| Compound | Symmetry | Functional | Estimated band-gap energy [eV] |
|---|---|---|---|
| Ge4Ba3 | I-43d | ML-HSE06 | 0.16 |
| CuHgF₇ | P4̄3m | ML-HSE06 | 1.89 |
| CoSn(SO₄)₂ | P1̄ | ML-HSE06 | 4.58 |
| Sr₃Al₂N₄ | Pnna | ML-HSE06 | 3.09 |
| Ba₆Sn₆Te₂Pt₅ | Pnma | ML-HSE06 | 0.00 |
| Cu₄PdGa₃ | Pmm2 | ML-HSE06 | 0.00 |
| C₁₂H₁₁N₃O₇ | P1̄ | ML-HSE06 | 3.22 |
| Ag4ClF3 | Pmmn | ML-HSE06 | 1.42 |
| Cr₂₀Co₃PtSe₂₄S₈ | P1 | ML-HSE06 | 0.57 |
| struvite-type TlMgPO₄·6H₂O | - | ML-HSE06 | 6.11 |
| ordered MgGe₀.₅Si₀.₅N₂ | Pmn2₁ | ML-evGW0 | 4.83 |
| Be₇GeN₆ | Pmm2 | ML-DD-RSH-CAM | 5.09 |
| BaSr₁₁V₂₄O₇₂ | Pm | ML-HSE06 | 4.39 |
| BaPd₂SnS₄ | C2 | ML-HSE06 | 1.14 |
| RbIH | C2/m | ML-HSE06 | 5.05 |
| ZnIrSbO₆ | P4₂nm | ML-HSE06 | 1.75 |